Rough figures, taken from calculations and perturbed at random.

When cubic Co$_{2}$FeAl (110) deposited on tetragonal ZnSnP$_{2}$ (110) (remark: this method failed a lab check: work of separation) is treated with approximate r2SCAN+rVV10, the interface separation energy is about 2.20 J/m².
What does approximate r2SCAN+rVV10 give for the interface separation energy of hexagonal Ni$_{3}$N (0001) deposited on cubic CdS (111)A (remark: this method failed a lab check: work of separation)? about 1.6 J/m².
Note on Fm-3m PbS(110) on P-3m1 Mg3Sb2(10-11): interface separation energy with approximate r2SCAN+rVV10 is 0.74 J/m².
In this work, the interface separation energy for cubic Ti$_{3}$InN (100) deposited on tetragonal HgCdTe$_{2}$ (001) [zincblende (100)] (remark: this method failed a lab check: work of separation) at the approximate r2SCAN+rVV10 level is 2.00 J/m².
The entry for cubic C (111) deposited on hexagonal InGaO$_{3}$ (0001) records the approximate r2SCAN+rVV10 interface separation energy as 3.8 J/m².
For tetragonal PbTiO$_{3}$ (100) deposited on cubic InSb (110), we find the approximate r2SCAN+rVV10 interface separation energy to be about 0.7 J/m².
What does approximate r2SCAN+rVV10 give for the interface separation energy of orthorhombic Ag$_{3}$PS$_{4}$ (010) deposited on tetragonal CaMoO$_{4}$ (112)? 1.01 J/m².
The approximate r2SCAN+rVV10 number for the interface separation energy of hexagonal Ru (10-10) deposited on tetragonal ZnCN$_{2}$ (100) (remark: this method failed a lab check: work of separation) is 1.46 J/m².
Checked the approximate r2SCAN+rVV10 work of interfacial separation per unit area for γ-LiAlO2-type LiAlO$_{2}$ (100) covered by W (110) (remark: this method failed a lab check: a work of adhesion's change between two substrates) and got 1.03 J/m².
When Pnma SrSnO3(010) on I4mm BaSrTi2O6(110) [perovskite (100)] is treated with approximate r2SCAN+rVV10, the interface separation energy is about 2.93 J/m².
The entry for monoclinic Nb$_{2}$Se$_{3}$ (10-1) deposited on cubic Bi$_{12}$SiO$_{20}$ (100) (remark: this method failed a lab check: work of separation) records the approximate r2SCAN+rVV10 interface separation energy as 0.6 J/m².
Next is bismite-type Bi$_{2}$O$_{3}$ (−101) covered by Ru (0001) (remark: this method failed a lab check: a work of adhesion's change between two substrates), where approximate r2SCAN+rVV10 puts the work of interfacial separation per unit area at 1.64 J/m².
Q: What is the approximate r2SCAN+rVV10 interface separation energy for hexagonal Ti$_{2}$AlN (0001) deposited on cubic Ba$_{2}$MgWO$_{6}$ (111) (remark: this method failed a lab check: work of separation)? A: about 1.26 J/m².
Density functional theory with approximate r2SCAN+rVV10 puts the interface separation energy for trigonal GeO2(10-10) deposited on hexagonal BaNiO3(10-10) at about 1.7 J/m².
Modelling tetragonal PdHg (110) deposited on cubic HfN (100) with approximate r2SCAN+rVV10, one finds that the interface separation energy is 2.5 J/m².
Based on approximate r2SCAN+rVV10, the interface separation energy for tetragonal FePt (100) deposited on monoclinic InGa$_{3}$N$_{4}$ (010) [wurtzite (11-20)] (remark: this method failed a lab check: work of separation) is estimated at 2.24 J/m².
